Learned estimates of DFT results for materials that may not exist (not first-principles results).

Calculations on BiAsSe2S [R3m] with ML-r2SCAN meta-GGA (remark: without LO-TO splitting) yield a highest zone-center phonon frequency of 267 cm⁻¹.